Machine-learning estimates, not calculations

Formula	Space group	Case	Method	Remark	Result
c-elemental silicon	-	vacancy–sodium complex (V_Si–Na_i)	ML-predicted DFT-HSE06	shallow levels aren't counted	acceptor ionization energy (0/-1) 0.69 eV
4H-carborundum	-	magnesium–zirconium complex (Mg_Si–Zr_C)	surrogate DFT-HSE06	shallow levels aren't counted	(+3/+2) CTL above the VBM 0.15 eV
cubic gallium monoarsenide	-	silicon–sodium complex (Si_Ga–Na_i)	ML-estimated DFT-HSE06	shallow levels aren't counted	(+2/0) CTL above the VBM 1.21 eV
HfO2	Pca21	W on Hf's site next to interstitial Li	ML-estimated DFT-HSE06	shallow levels aren't counted	(+3/+2) CTL above the VBM 2.92 eV
alpha-gallium mononitride	-	fluorine–gallium complex (F_N–Ga_i)	estimated DFT-HSE06	shallow levels aren't counted	acceptor ionization energy (0/-1) 3.1 eV
alpha-tin(II) oxide	P4/nmm, tetragonal	lithium–vacancy complex (Li_Sn–V_O)	estimated DFT-HSE06	shallow levels aren't counted	(+1/-1) CTL above the VBM 0.58 eV
cubic BAs	F-43m	Cl on As's site next to F on As's site	ML-DFT-HSE06	shallow levels aren't counted	(+2/+1) CTL above the VBM 0.53 eV
hafnon (hafnium(IV) silicate)	-	titanium–nickel complex (Ti_Hf–Ni_i)	estimated DFT-HSE06	shallow levels aren't counted	(+3/+2) CTL above the VBM 0.76 eV